Rough figures, taken from calculations and perturbed at random

We ran approximate HSE06 on the nearest-neighbour pair of an extra F atom between lattice sites and one F atom in an interstitial position in bixbyite In2O3 (remark: F_i–F_i can rearrange into a lower defect; F_i can rearrange into a lower defect) and found that its stabilization energy of the pair in F_i(-1) + F_i(0) → F_i–F_i(-1) is 0.09 eV.
When Ga at a Si site next to a Pt atom occupying a Si site in silicon is calculated with approximate HSE06, the equilibrium binding energy at the valence band's top is 1.19 eV.
We ran approximate HSE06 on nitrogen in place of one oxygen atom paired with tantalum replacing a hafnium atom in HfZrO4 (Pc) (an ordered alloy) and found that its energy lowering upon pairing, N_O(-1) + Ta_Hf(0) → N_O–Ta_Hf(-1) is 0.36 eV.
We ran approximate HSE06 on a missing O atom beside Cu on the Zn site in wurtzite ZnO and found that its pair binding energy (Cu_Zn(0) + v_O(0) + e⁻ → Cu_Zn–v_O(-1)) is 0.93 eV.
We ran approximate HSE06 on a complex of substitutional N on the P site and substitutional N on the P site at nearest-neighbour separation in zinc-blende InP (F-43m) and found that its fixed-charge binding energy for N_P(0) + N_P(0) → N_P–N_P(0) is -0.08 eV.
We ran approximate HSE06 on N in place of one C atom paired with a Si_C substitution in 4H-SiC (P63mc) and found that its binding energy (positive if they attract) (N_C(+1) + Si_C(0) + 2 e⁻ → N_C–Si_C(-1)) is -0.24 eV.
We ran approximate HSE06 on La substituting for Hf paired with the O vacancy in polar orthorhombic HfO2 and found that its fixed-charge binding energy for La_Hf(-1) + v_O(+2) → La_Hf–v_O(+1) is 1.24 eV.
When an empty Se lattice site immediately neighbouring one Cl atom in place of a host Se atom in cubic ZnSe is calculated with approximate HSE06 (remark: the host may rearrange around Cl_Se–v_Se(+1)), the binding energy of the complex formed via Cl_Se(+1) + v_Se(0) → Cl_Se–v_Se(+1) is 0.03 eV.
We ran approximate HSE06 on the nearest-neighbour configuration of a single P atom replacing Si and a vacancy on the Zr sublattice in zircon, ZrSiO4 (remark: P_Si–v_Zr can rearrange into a lower defect) and found that its fixed-charge binding energy (q = -1) is 0.95 eV.
When Hf on Ga's site next to Zr on Ga's site in β-Ga2O3 (C2/m) is calculated with approximate HSE06, the binding energy (positive if they attract) (between neutral defects) is -0.25 eV.
When La on Al's site next to interstitial Cu in α-Al2O3 is calculated with approximate HSE06 (remark: La_Al–Cu_i(+4) may not be converged), the complex binding energy for total charge +4 is -0.24 eV.
When the first-neighbour pair formed by the As_Si substitutional defect and Sb on the Si sublattice in zinc-blende SiGe (F-43m) (an ordered alloy) is calculated with approximate HSE06, the binding energy for As_Si(+1) + Sb_Si(+1) → As_Si–Sb_Si(+2) is -0.69 eV.
When the nearest-neighbour configuration of substitutional Te on the As site and Si at a site normally held by Al in zinc-blende AlAs is calculated with approximate HSE06, the binding energy (positive if they attract) (between neutral defects) is 1.31 eV.
When N at a site normally held by P next to one Cd atom in place of a host Ga atom in zinc-blende GaP (F-43m) is calculated with approximate HSE06, the binding energy (positive if they attract) (between neutral defects) is 1.33 eV.
We ran approximate HSE06 on the Li-on-Al substitution next to substitutional Li on the Al site in 2H-AlN (remark: Li_Al–Li_Al can rearrange into a lower defect) and found that its stabilization energy of the pair in Li_Al(-2) + Li_Al(-1) → Li_Al–Li_Al(-3) is -0.35 eV.
When Si occupying one Zr site paired with La at a site normally held by Zr at nearest-neighbour distance in monoclinic ZrO2 is calculated with approximate HSE06, the binding energy (positive if they attract) (La_Zr(-1) + Si_Zr(0) → La_Zr–Si_Zr(-1)) is 0.57 eV.